ML-r2SCAN meta-GGA gives non-crystalline La0.48Hf0.37Ti0.15O1.76 (remark: a learned potential made the glass) a static relative permittivity εr of 22.6.
ML-r2SCAN meta-GGA gives amorphous La61Mn24Mg15 oxide (remark: a learned potential made the glass) a static relative permittivity εr of 20.8.
ML-r2SCAN meta-GGA gives amorphous La84Al16 oxynitride with 62% N (remark: a learned potential made the glass) a static relative permittivity εr of 28.2.
ML-r2SCAN meta-GGA gives non-crystalline Sn0.66Ge0.34Ox (remark: a learned potential made the glass) a static relative permittivity εr of 12.6.
ML-r2SCAN meta-GGA gives non-crystalline Al0.57Ba0.24Si0.14Zr0.05O1.48 (remark: a learned potential made the glass) a static relative permittivity εr of 9.6.
ML-r2SCAN meta-GGA predicts that amorphous Al48Ti47B5 oxynitride with 14% N (remark: a learned potential made the glass) has a static relative permittivity εr of 17.1.
ML-r2SCAN meta-GGA predicts that non-crystalline Ta0.48La0.44Hf0.08O2.02 (remark: a learned potential made the glass) has a static relative permittivity εr of 20.9.
ML-r2SCAN meta-GGA predicts that non-crystalline K0.67Mg0.33O0.66 (remark: a learned potential made the glass) has a static relative permittivity εr of 9.8.
ML-r2SCAN meta-GGA gives non-crystalline silicon yttrium oxynitride (Si0.67Y0.33O0.454N0.921) (remark: a learned potential made the glass) a static relative permittivity εr of 12.5.
ML-r2SCAN meta-GGA predicts that non-crystalline In0.72Sn0.21Si0.07O1.64 (remark: a learned potential made the glass) has a static relative permittivity εr of 15.1.
ML-r2SCAN meta-GGA predicts that amorphous Hf54B38Al8 oxide (remark: a learned potential made the glass) has a static relative permittivity εr of 12.1.
ML-r2SCAN meta-GGA predicts that amorphous Al30Si12Sb20Te38 (remark: a learned potential made the glass) has a static relative permittivity εr of 16.8.